Machine-learning estimates, not calculations

{"formula": "rhombohedral NaHF2 (01-12) with a trigonal SnSe2 (0001) overlayer", "xc": "estimated r2SCAN+rVV10", "work of separation [J/m²]": 0.2}
{"formula": "orthorhombic LaFeO3 (110) with a hexagonal WSe2 (0001) overlayer", "xc": "estimated r2SCAN+rVV10", "work of separation [J/m²]": 0.4}
{"formula": "Fm-3m Pb(110) on Pnma PtSi(011)", "xc": "estimated r2SCAN+rVV10", "work of separation [J/m²]": 1.4}
{"formula": "Pm-3m CuAu3(111) on Cmcm TaB(010)", "xc": "estimated r2SCAN+rVV10", "work of separation [J/m²]": 3.8}
{"formula": "cubic NdCd (100) with an orthorhombic LaRh (001) overlayer", "xc": "estimated r2SCAN+rVV10", "work of separation [J/m²]": 2.2}
{"formula": "tetragonal CdZnTe2 (001) [zincblende (100)] with a cubic CsF (100) overlayer", "xc": "estimated r2SCAN+rVV10", "work of separation [J/m²]": 0.3}
{"formula": "Fm-3m Ir(110) on I4/mmm Bi2O2Se(103)", "xc": "estimated r2SCAN+rVV10", "remark": "this method failed a lab check: work of separation", "work of separation [J/m²]": 2.3}
{"formula": "orthorhombic Ag3AsS4 (110) with an orthorhombic TiP2S6 (110) overlayer", "xc": "estimated r2SCAN+rVV10", "work of separation [J/m²]": 0.3}
{"formula": "cubic CsH (100) with a cubic VFeSb (110) overlayer", "xc": "estimated r2SCAN+rVV10", "work of separation [J/m²]": 1}
{"formula": "P4/mbm Mo3B2(100) on Fm-3m HoTe(100)", "xc": "estimated r2SCAN+rVV10", "work of separation [J/m²]": 2.6}
{"formula": "cubic RbAu (100) with a W (110) [Im-3m] overlayer", "xc": "estimated r2SCAN+rVV10", "remark": "this method failed a lab check: work of separation", "work of separation [J/m²]": 1.6}
{"formula": "Fddd TiGe2(010) on Fd-3m LiZn(111)", "xc": "estimated r2SCAN+rVV10", "work of separation [J/m²]": 1.6}
{"formula": "I-42d CaGeN2(110) on P63mc InN(10-10)", "xc": "estimated r2SCAN+rVV10", "work of separation [J/m²]": 1.3}
{"formula": "rhombohedral NaN3 (01-12) with an orthorhombic FeP2 (010) overlayer", "xc": "estimated r2SCAN+rVV10", "work of separation [J/m²]": 0.3}
{"formula": "cubic Mo3Ga (100) with a cubic Mo3Ge (100) overlayer", "xc": "estimated r2SCAN+rVV10", "work of separation [J/m²]": 5.3}
{"formula": "tetragonal PbClF (001) with a cubic GeTe (110) overlayer", "xc": "estimated r2SCAN+rVV10", "work of separation [J/m²]": 0.4}
{"formula": "tetragonal PtS (100) with a rhombohedral Pt3Te4 (0001) overlayer", "xc": "estimated r2SCAN+rVV10", "remark": "this method failed a lab check: work of separation", "work of separation [J/m²]": 1.1}
{"formula": "Fm-3m SrO(100) on P21/m HfSe3(001)", "xc": "estimated r2SCAN+rVV10", "work of separation [J/m²]": 0.4}
{"formula": "cubic Mo (110) with a cubic Au (111) overlayer", "xc": "estimated r2SCAN+rVV10", "work of separation [J/m²]": 3.9}
{"formula": "R-3m PdCoO2(0001) on R-3m NiCl2(0001)", "xc": "estimated r2SCAN+rVV10", "remark": "this method failed a lab check: work of separation", "work of separation [J/m²]": 1}
{"formula": "cubic SrN2O6 (110) with a cubic Cu3NbS4 (110) overlayer", "xc": "estimated r2SCAN+rVV10", "work of separation [J/m²]": 0.7}
{"formula": "P4/nmm PrOCl(001) on Cmce KO(010)", "xc": "estimated r2SCAN+rVV10", "work of separation [J/m²]": 0.2}
{"formula": "P-62m Pt2Ge(10-10) on P213 RuGe(100)", "xc": "estimated r2SCAN+rVV10", "remark": "this method failed a lab check: work of separation", "work of separation [J/m²]": 3.1}
{"formula": "Fm-3m Ag(100) on P63/mmc Tl(0001)", "xc": "estimated r2SCAN+rVV10", "work of separation [J/m²]": 1.5}
{"formula": "P63/mmc Sr(0001) on P63/mmc Dy(0001)", "xc": "estimated r2SCAN+rVV10", "work of separation [J/m²]": 1.3}
{"formula": "P63/mmc Ru(10-10) on P63/mmc MoTe2(0001)", "xc": "estimated r2SCAN+rVV10", "remark": "this method failed a lab check: work of separation", "work of separation [J/m²]": 1.7}
{"formula": "Pm-3m YZn(110) on Fm-3m LiH(100)", "xc": "estimated r2SCAN+rVV10", "remark": "this method failed a lab check: work of separation", "work of separation [J/m²]": 0.7}
{"formula": "monoclinic TaAs2 (20-1) with a tetragonal In (110) overlayer", "xc": "estimated r2SCAN+rVV10", "work of separation [J/m²]": 1.5}
{"formula": "Zr(0001) on Si-ended V3Si(111) (A15 structure)", "xc": "estimated r2SCAN+rVV10", "remark": "this method has passed no lab check, and failed one on pairs that react", "work of separation [J/m²]": 4}
{"formula": "Fm-3m Rb2TeCl6(100) on Fm-3m Cs2PbCl6(100)", "xc": "estimated r2SCAN+rVV10", "work of separation [J/m²]": 0.5}
{"formula": "hexagonal Y5Ge3 (0001) with a tetragonal Pa (110) overlayer", "xc": "estimated r2SCAN+rVV10", "work of separation [J/m²]": 2.5}
{"formula": "rhombohedral RbHoSe2 (10-11) with a hexagonal PtSb (10-10) overlayer", "xc": "estimated r2SCAN+rVV10", "remark": "this method failed a lab check: work of separation", "work of separation [J/m²]": 0.5}